Properties predicted by machine learning for known or invented materials

At the ML-r2SCAN+rVV10 level, Ca12V2Hg9H3I3O26 in P-1 shows an enthalpy of formation of -2.02 eV atom⁻¹.

At the ML-r2SCAN with HSE06 band edges level, Th on the Li site (ThLi) in LiCFeO4 in I-4 (at the allowed chemical potentials that minimize its formation energy) (remark: further charges may be stable) shows a formation energy for E_F in the middle of the band gap of 3.47 eV.

According to ML-DFT-r2SCAN, MnGe4O6 in P4_2/mnm (remark: without LO-TO splitting) has a highest-frequency Γ mode without LO–TO splitting of 739 cm⁻¹.

At the ML-r2SCANh level, HfZrO4 in P2/c (remark: without LO-TO splitting) shows a highest-frequency Γ mode without LO–TO splitting of 772 cm⁻¹.

According to ML-r2SCAN+rVV10 with HSE06 band edges, a Cu monovacancy (VCu) in Cu2GaAsSe4 in I-4 (at the allowed chemical potentials that minimize its formation energy) (remark: further charges may be stable) has a formation energy for E_F in the middle of the band gap of -0.25 eV.

According to ML-DFT-HSE06, CoAlO3 in R-3c has an enthalpy of formation of -2.20 eV atom⁻¹.

At the ML-r2SCAN+rVV10 with HSE06 band edges level, hexagonal SrCuAs (0001) contacted by TaN (11-20) (P-62m) (remark: this method failed a lab check) shows an n-type Schottky barrier height of 0.85 eV.

According to ML-DFT-r2SCAN, Co6ZnAs4 in P-6m2 has a bare plasma frequency ω_pl of 1.96 eV.